## Mg1 S2 Zn1 (space group P4/mmm), (1 1 3)-oriented surface
an ML model of the study of adsorption in HSE06+D4 (starting from r²SCAN's structures) results
OH adsorption energy (HSE06+D4): 0.96 eV

## Ge2 Hf2 Zr1 (space group Cmmm), (2 0 1)-oriented surface
ML-r²SCAN results
CO adsorption energy (r2SCAN): -2.92 eV

## Hf1 Nb3 (space group Pm-3m), (1 1 1)-oriented surface
ML-r²SCAN results
H2O adsorption energy (r2SCAN): -0.92 eV

## Nb2 Ni1 V3 (space group P63/mmc), (20-21)-oriented surface
an ML model of the study of adsorption in HSE06+D4 (starting from r²SCAN's structures) results
NH3 adsorption energy (HSE06+D4): -1.45 eV

## Si3 Te2 (space group R-3m), (01-15)-oriented surface
an ML model of the study of adsorption in HSE06+D4 (starting from r²SCAN's structures) results
CO adsorption energy (HSE06+D4): -0.61 eV

## Al1 Cr3 S8 Zn2 (space group R-3m), (10-14)-oriented surface
ML-RPBE results
hydrogen adsorption energy calculated with the RPBE functional: 0.19 eV

## zirconium disulfide (ZrS2) (space group Pa-3), (1 1 1)-oriented surface
ML-BEEF-vdW, on RPBE's structures results
adsorption energy ΔE_H calculated with the BEEF-vdW functional: 0.35 eV

## Ac2 O4 Sr1 (space group Pnma), (1 0 0)-oriented surface
an ML model of the study of adsorption in HSE06+D4 (starting from r²SCAN+rVV10's structures) results
CO adsorption energy (HSE06+D4): -0.66 eV